Machine-learning estimates for possibly hypothetical materials (not simulated directly):

Formula  Symmetry  Case  Method  Result
BaMg₃Cd₄Ge₈N₁₆  P1  -  ML-HSE06+D3  predicted E_g (with SOC) 2.78 eV
Na₄I₃Br  Pba2  -  ML-r²SCAN+rVV10 shifted to the HSE06 gap  n_∞ 1.75
RbBa₂Hf₂TaO₉  Cmcm  -  ML-r²SCAN+U  crystallographic density D_x 7.81 g/cm³
Bi₃Cd₃O  Fd-3m  -  ML-r2SCAN  crystallographic density D_x 8.82 g/cm³
PbLa₂NiO₆  R3  -  ML-r²SCAN+U  m_dh* 4.1 m_e
Ba2ZrVO6  P21/c  -  ML-r²SCAN+U  volume dependence of the magnetic moment, ∂ln m/∂ln V 0.66
Sr3Fe2O6  I4/mmm  (001) surface  ML-r²SCAN+U  half the trace of the surface stress tensor (tensile positive) 1.23 N/m
AuAs2S2  P21/m  -  ML-r²SCAN+rVV10  interband contribution to ε_2 at 5 eV 8.7